Machine-learning estimates, not calculations

ML-estimated HSE06 predicts that the nearest-neighbour pair of O substituting for N and the As_N substitutional defect in cubic BN has a binding energy (positive if they attract) (As_N(+1) + O_N(+1) → As_N–O_N(+2)) of -0.53 eV.
ML-predicted HSE06 gives the Zr_La-N_i pair in hexagonal La2O3 a binding energy for Zr_La(+1) + N_i(+1) → Zr_La–N_i(+2) of 0.5 eV.
ML-predicted HSE06 gives the Sn_B-F_i complex in zinc-blende BAs a Fermi-level-dependent binding energy at the valence band's top of -0.08 eV.
ML-predicted HSE06 predicts that In in place of one Al atom next to an extra, interstitial C atom in θ-Al2O3 in C2/m has a binding energy (positive if they attract) (between neutral defects) of 0.14 eV.
ML-estimated HSE06 predicts that the nearest-neighbour configuration of a single Nb atom replacing Sc and H at an interstitial site in cubic Sc2O3 has a pair binding energy for a Fermi level at the conduction band's bottom of 0.05 eV.
surrogate HSE06 predicts that Zn on the Si site beside In at a Si site in Si-I has a neutral binding energy of 1.47 eV.
ML-estimated HSE06 gives a single O interstitial in the first coordination shell of the F_N substitutional defect in sinoite (Si2N2O) a E_B (neutral) of 5.4 eV.
ML-estimated HSE06 predicts that a complex of B on the Si site and a missing Si atom in quartz (SiO2) in P3221 has a complex binding energy for total charge -3 of -0.6 eV.
surrogate HSE06 gives a complex of nitrogen at an oxygen site and interstitial copper in wurtzite ZnO a charge-conserving binding energy for N_O(0) + Cu_i(+2) → N_O–Cu_i(+2) of 0.42 eV.
ML-HSE06 gives one K atom in an interstitial position and Al on the Si sublattice side by side in 4H-SiC a charge-neutral pair binding energy of 3.63 eV.
estimated HSE06 gives a vacant O site immediately neighbouring the La_Ti substitutional defect in rutile TiO2 a binding energy (Fermi level at mid-gap) of 0.39 eV.
ML-predicted HSE06 predicts that B on Hf's site next to I on O's site in Hf0.5Zr0.5O2 in hafnia's polar orthorhombic form, with Hf and Zr in alternate (001) planes has a Fermi-level-dependent binding energy at the conduction band's bottom of 1.53 eV.
surrogate HSE06 gives a complex of Ba substituting for Zr and Ti replacing a Zr atom in monoclinic ZrO2 a E_B (neutral) of 1.01 eV.
ML-HSE06 gives Sc on Sn's site next to a vacancy of O in rutile SnO2 a neutral complex dissociation energy of 2.49 eV.
ML-predicted HSE06 predicts that substitutional F on the O site adjacent to Sr on the Si sublattice in HfSiO4 in I41/amd has a binding energy (attraction positive) for F_O(+1) + Sr_Si(+2) → F_O–Sr_Si(+3) of 0.63 eV.
ML-predicted HSE06 predicts that In on Al's site next to interstitial H in zinc-blende AlAs in F-43m has a charge-conserving binding energy for In_Al(0) + H_i(-1) → In_Al–H_i(-1) of 0.09 eV.
ML-estimated HSE06 predicts that the In_Ge substitutional defect and Zn on the Ge sublattice on neighbouring sites in germanium has a binding energy (positive if they attract) (In_Ge(-1) + Zn_Ge(-2) + 2 h⁺ → In_Ge–Zn_Ge(-1)) of 0.06 eV.
ML-estimated HSE06 gives the first-neighbour pair formed by substitutional Y on the Ca site and Ge occupying one Ca site in fluorite CaF2 a binding energy in the neutral charge state of 1.7 eV.
ML-HSE06 gives the Re_Hf-Zr_Hf pair in monoclinic HfO2 in P21/c a binding energy of the complex formed via Re_Hf(+1) + Zr_Hf(0) → Re_Hf–Zr_Hf(+1) of 0 eV.
estimated HSE06 predicts that a complex of substitutional Be on the Al site and Sc at a site normally held by La at nearest-neighbour separation in rhombohedral LaAlO3 has a charge-conserving binding energy for Be_Al(0) + Sc_La(0) → Be_Al–Sc_La(0) of 0.11 eV.
estimated HSE06 gives an In_i interstitial beside Ga substituting for Zn in InGaZnO4 in P2/m (an ordered alloy) a stabilization energy of the pair in Ga_Zn(+1) + In_i(+1) + 2 e⁻ → Ga_Zn–In_i(0) of 0.02 eV.
ML-predicted HSE06 predicts that the 1NN complex of substitutional Sb on the Ga site with one Sn atom in place of a host In atom in In0.5Ga0.5As, with In and Ga in alternate (001) planes (the real alloy is mostly random) has a defect-pair binding energy for Sb_Ga(+2) + Sn_In(+1) → Sb_Ga–Sn_In(+3) of -0.58 eV.
ML-HSE06 predicts that the Ba_In-F_i pair in cubic In2O3 has an association energy for Ba_In(-1) + F_i(-1) → Ba_In–F_i(-2) of 0.21 eV.
ML-HSE06 predicts that beryllium substituting for gallium paired with hafnium substituting for gallium in 3C-GaP has a binding energy when E_F lies at the valence band's top of 0.4 eV.
ML-predicted HSE06 predicts that the nearest-neighbour pair of substitutional Li on the Ga site and B occupying one Ga site in cubic GaAs has a pair binding energy at total charge -1 of 0.14 eV.
ML-estimated HSE06 predicts that the Sc_Zn-Ti_Zn pair in zinc-blende ZnS in F-43m has a binding energy of the complex formed via Sc_Zn(+1) + Ti_Zn(0) → Sc_Zn–Ti_Zn(+1) of 0.24 eV.
ML-HSE06 predicts that Fe on In's site next to S on P's site in zinc-blende InP has a binding energy of the complex formed via Fe_In(-1) + S_P(+1) → Fe_In–S_P(0) of 0.6 eV.
ML-estimated HSE06 predicts that a nickel interstitial beside a C_Ga substitution in wurtzite GaN has a binding energy of the pair in charge state +3 of 0.31 eV.
ML-estimated HSE06 gives an extra, interstitial Cr atom beside a N_Se substitution in 2H-WSe2 a binding energy (positive if they attract) (N_Se(-1) + Cr_i(+2) → N_Se–Cr_i(+1)) of 1.33 eV.
ML-predicted HSE06 gives a single O interstitial immediately neighbouring Mo substituting for Si in zircon-type ZrSiO4 a binding energy (positive if they attract) (Fermi level at the valence band's top) of -0.79 eV.
estimated HSE06 gives one F atom in an interstitial position in the first coordination shell of Na substituting for Mo in 2H-MoS2 in P63/mmc a binding energy for Na_Mo(-2) + F_i(-1) → Na_Mo–F_i(-3) of 0.09 eV.
ML-HSE06 predicts that C in place of one Ga atom next to a Se_O substitution in β-Ga2O3 in C2/m has a binding energy (positive if they attract) (C_Ga(+1) + Se_O(+2) → C_Ga–Se_O(+3)) of 0.89 eV.